crystal  space group  method  energy of formation [eV/atom]
PGe₃Sb₆  P2₁/m  ML-r2SCAN+rVV10  0.08
gadolinium cobalt iridium boride (GdCo₃IrB)  P6/mmm  ML-r2SCAN  -0.31
barium gallium iodide (Ba₆GaI₅)  C2/m  ML-r2SCAN+rVV10  -1.46
SbSnTe₂I  Pnma  ML-r2SCAN+rVV10  -0.26
Mn₂Ti₃VP₆O₂₄  P1  ML-r2SCAN+U  -2.72
Hf₃Ta₆H₆Pd₄  P6₃  ML-r2SCAN  -0.38
NiCu₂TeO₆  C2/c  ML-r2SCAN  -0.96
bismuth telluride (Bi₂Te₃)  P6₃/mmc  ML-r2SCAN  -0.24
SnSb₄O₁₂  I4/mmm  ML-HSE06  -1.30
Mn8Al  Fmmm  ML-r2SCAN  -0.05
NpRb₂Te₃O₁₂  R-3m  ML-r2SCAN+U  -1.82
Ba4PtO6  R-3c  ML-r2SCAN  -2.40